crystal; symmetry; functional; result
BaAl42Cu7Si3Ni8; Imm2, No. 44; ML-r2SCAN; highest plasma frequency 5.2 eV
BaCdH4; I41md, No. 109; ML-r²SCAN + spin-orbit coupling; valence spin splitting 0.3 meV